Surrogate-model predictions

{"compound": "TiO2", "space_group": "P42/mnm", "system": "diffusing Ru interstitials [+1], rutile", "method": "ML-predicted HSE06", "kinetic barrier to long-range diffusion [eV]": 1.44}
{"compound": "zinc-blende CdTe", "system": "vacancy-assisted C on Te sites (with V_Te), q = 0", "method": "ML-predicted HSE06", "rate-limiting migration barrier [eV]": 1.72}
{"compound": "Sc2O3", "system": "-1 state of N interstitial, bixbyite", "method": "surrogate HSE06", "long-range migration barrier [eV]": 1.79}
{"compound": "Y3Al5O12", "space_group": "Ia-3d", "system": "interstitial C atoms carrying total charge -2, garnet", "method": "ML-estimated HSE06", "activation energy for migration [eV]": 1.42}
{"compound": "polar orthorhombic HfO2", "system": "O-site C with an adjacent O vacancy carrying total charge +2", "method": "ML-HSE06", "migration enthalpy [eV]": 1.5}
{"compound": "β-Ga2O3", "system": "interstitial Au atoms in charge state +3", "method": "ML-predicted HSE06", "hopping barrier for long-range diffusion [eV]": 1.29}
{"compound": "diamond", "system": "interstitial Cr in the +2 charge state", "method": "ML-HSE06", "rate-limiting migration barrier [eV]": 2.38}
{"compound": "In0.5Ga0.5As, with In and Ga in alternate (001) planes (the real alloy is mostly random)", "system": "interstitially diffusing Cr [+3]", "method": "estimated HSE06", "migration enthalpy [eV]": 1.03}